ML-DFT-HSE06 predicts that the (010) surface of Sr3CaSb2S in Immm (from the bulk band edges) has an ionization energy of 3.51 eV.

ML-r2SCAN+rVV10 gives the WSe2 homobilayer (remark: this method failed a lab check) a work of separation of 0.350 J/m².

ML-r2SCAN with HSE06 band edges gives a Zr3In/H-terminated diamond(111) Schottky junction (remark: this method failed a lab check) an electron barrier of 4.63 eV.

an ML model of the study of a defect (r2SCAN, against HSE06's band edges) predicts that a H_{i} center in pyrope (Al2Mg3Si3O12) (remark: further charges may be stable) has a defect's formation energy in mid-gap, under the growth that favours it of 1.52 eV.

ML-DFT-r2SCAN gives the (211) tetragonal SnRh6Ta surface in P4/mbm a work function of 4.61 eV.

ML-DFT-r2SCAN gives tetragonal Zn5Ni2Ru in I4/mmm a plasma frequency of 4.19 eV.

ML-DFT-r2SCAN gives NiSb on GaAs(001) an interface energy of 0.94 J/m².

ML-DFT-r2SCAN gives the (112) tetragonal Mo2VBe9TiCe3 surface in I4/mmm a work function of 3.36 eV.

ML-DFT-r2SCAN gives trigonal CuW3N6 in P-31m an estimated band gap of 0.00 eV.

ML-r2SCAN+rVV10 with HSE06 band edges gives the Pd7Se4(110) (P2_12_12)/YOF(0001) (R-3m) interface (remark: this method failed a lab check) an electron barrier of 3.61 eV.

ML-r2SCAN+rVV10 with HSE06 band edges predicts that a Pb2ZrTiO6(110) (I4mm) [perovskite (100)]/Bi2TeO5(100) (Aem2) heterostructure has a valence offset (film less substrate) of 0.43 eV.

ML-r2SCAN+rVV10 gives the (110) monoclinic Sb3PO6 surface in Pc an ionization energy of 6.06 eV.

ML-DFT-r2SCAN gives a Ti_{W} center in hexagonal tungsten diselenide in P6_3/mmc (remark: further charges may be stable) a transition level above valence band (0/-1) of 0.26 eV.

ML-DFT-r2SCAN gives orthorhombic ordered Ba0.5SrCa1.5Ag2 in Amm2 a shear modulus of 10.7 GPa.

ML-DFT-r2SCAN gives rhombohedral MoSr3O6 in R-3 a mean electron effective mass of 2.13 m_e.

ML-DFT-r2SCAN predicts that the (11-3) monoclinic Y3Rb2CsTe9O24 surface in P2_1/c has a surface energy of 0.41 J/m2.

an ML model of the study of adsorption in HSE06 (starting from r2SCAN+rVV10's structures) predicts that the (0001) hexagonal chromium aluminum carbide surface in P6_3/mmc has an adsorption energy of CO by HSE06 of -2.54 eV.

ML-r2SCAN+U and HSE06 predicts that triclinic FeVBaF9 in P-1 has a static dielectric constant of 10.3.

ML-r2SCAN+rVV10 predicts that Ga(010) on ZrSi(210) (FeB structure) (remark: this method failed a lab check) has a work of separation of 2.15 J/m².

ML-DFT-r2SCAN gives hexagonal Sn2Sr3RuY3 in P-62m a bulk modulus of 44.1 GPa.

ML-r2SCAN+rVV10 predicts that amorphous Ta66Al21P13 oxide (remark: a learned potential made the glass) has a Young's modulus of 84 GPa.

ML-r2SCAN+rVV10 gives Sr0.45Si0.42Y0.13Ox glass (remark: a learned potential made the glass) a Young's modulus of 68 GPa.

ML-r2SCAN+rVV10 with HSE06 band edges predicts that an InGaAs2(100) (P-4m2) [zincblende (110)]/Al2O3(100) (C2/m) heterostructure has a valence offset (film less substrate) of 2.91 eV.

ML-r2SCAN+rVV10 gives triclinic C12H23NO6 in P1 a hole mass of 10.5 m_e.